Formula  Symmetry  Case  Theory  Remark  Result
ZrRh4Ir  P4/mmm  (110) surface  ML-DFT-r2SCAN  -  surface energy per unit area 2.4 J m-2
amorphous Si52Al29Y19 oxynitride with 48% N  -  -  ML-r²SCAN with HSE06's shift  a learned potential made the glass; this method failed a lab check  predicted Tauc gap energy ET 4.7 eV
Ni3Cu on amorphous HfO2  -  -  ML-DFT-r2SCAN  a learned potential made the glass  work of separation W_sep without relaxation 1.8 J m-2
KTa0.5Nb0.5O3/SrHf0.25Ti0.75O3 on LaScO3(001)  -  -  an ML model of a dielectric-dependent hybrid + spin-orbit coupling  this method failed a lab check  conduction band lineup (SrHf0.25Ti0.75O3 measured from KTa0.5Nb0.5O3) 0.4 eV